1. monoclinic Sr8AuN2 (31-1) (space group C2/m): ML-r²SCAN surface energy per unit area 0.36 J m⁻²
2. orthorhombic Ca3P4 (010) (space group Fdd2): ML-r2SCAN+rVV10 surface energy per unit area 0.82 J m⁻²
3. orthorhombic LiTlUS3 (130) (space group Cmcm): ML-r2SCAN+rVV10 surface energy per unit area 0.52 J m⁻²
4. cubic Pb3Ir3O11 (111) (space group Pn-3): ML-r²SCAN surface energy per unit area 1.05 J m⁻²
5. monoclinic CaYMgTaO6 (100) (space group P2_1): ML-r²SCAN surface energy per unit area 1.50 J m⁻²
6. monoclinic Hf3Nb5S4 (001) (space group C2/m): ML-r²SCAN surface energy per unit area 1.05 J m⁻²
7. Zn6Ge13Se2S20 (space group Pmn21), (010) surface: ML-r²SCAN surface energy per unit area 0.25 J m⁻²
8. tetragonal YNi2Cu4 (301) (space group I4/mmm): ML-r²SCAN surface energy per unit area 1.68 J m⁻²
9. Zr2TiSiO8 (space group I-42m), (001) surface: ML-r²SCAN surface energy per unit area 1.18 J m⁻²
10. monoclinic Sr6Ag3Zn (212) (space group P2_1/m): ML-r²SCAN surface energy per unit area 0.47 J m⁻²
11. orthorhombic CaTi3O7 (001) (space group Pnma): ML-r2SCAN+U surface energy per unit area 0.67 J m⁻²
12. tetragonal Ca3Zn16Ag2Rh6 (100) (space group I4/mmm): ML-r²SCAN surface energy per unit area 1.20 J m⁻²
13. Mg8TeSeS6 (space group P3), (10-10) surface: ML-r²SCAN surface energy per unit area 0.56 J m⁻²
14. Ni8In4MoTe8 (space group P63/mmc), (0001) surface: ML-r²SCAN surface energy per unit area 0.70 J m⁻²
15. hexagonal KB4CN3 (11-20) (space group P-6m2): ML-r²SCAN surface energy per unit area 1.67 J m⁻²
16. monoclinic CF4 (100) (space group C2/c): ML-r2SCAN+rVV10 surface energy per unit area 0.09 J m⁻²
17. orthorhombic YPb2Sn (023) (space group Cmcm): ML-LDA surface energy per unit area 0.67 J m⁻²
18. tetragonal Zr6AlOsPd12Pt10 (211) (space group I4/mmm): ML-r²SCAN surface energy per unit area 2.10 J m⁻²
19. cubic Ca3TlRh (110) (space group Pm-3m): ML-PBEsol surface energy per unit area 0.70 J m⁻²
20. orthorhombic Eu2TiN3 (001) (space group Cmce): ML-r²SCAN surface energy per unit area 1.19 J m⁻²
21. monoclinic YTiTaO6 (110) (space group P2/m): ML-r²SCAN surface energy per unit area 1.03 J m⁻²
22. orthorhombic Y2S3 (301) (space group Pnma): ML-r²SCAN surface energy per unit area 0.76 J m⁻²
23. ScCu4Zn2Al (space group R-3m), (02-21) surface: ML-r²SCAN surface energy per unit area 1.52 J m⁻²
24. tetragonal MgPd2Pb (301) (space group I4/mmm): ML-r²SCAN surface energy per unit area 0.80 J m⁻²
25. rhombohedral SrLa7BiN3O4 (10-17) (space group R-3m): ML-r2SCAN+rVV10 surface energy per unit area 0.91 J m⁻²
26. tetragonal Sc2Mg2AgCu2In (001) (space group P-4m2): ML-r²SCAN surface energy per unit area 1.33 J m⁻²
27. trigonal Li4AgCl5 (10-11) (space group P3m1): ML-r²SCAN surface energy per unit area 0.25 J m⁻²
28. orthorhombic K3BiSe4 (001) (space group Pnma): ML-r²SCAN surface energy per unit area 0.20 J m⁻²
29. orthorhombic V2Ga4SiSe7S2 (110) (space group C222_1): ML-r²SCAN surface energy per unit area 0.46 J m⁻²
30. hexagonal Nb5Ge6Pd5 (11-22) (space group P6_3/mcm): ML-r²SCAN surface energy per unit area 1.51 J m⁻²
31. rhombohedral VB3 (10-12) (space group R-3m): ML-PBEsol surface energy per unit area 3.32 J m⁻²
32. orthorhombic HfZr14Ta (001) (space group Amm2): ML-r²SCAN surface energy per unit area 1.73 J m⁻²